Estimated by a model fitted to DFT

diamond cubic silicon, Ag–Ni complex (Ag<sub>Si</sub>–Ni<sub>i</sub>) / surrogate HSE / binding energy for Fermi energy at the valence band edge (> 0 is attractive): 0.84 eV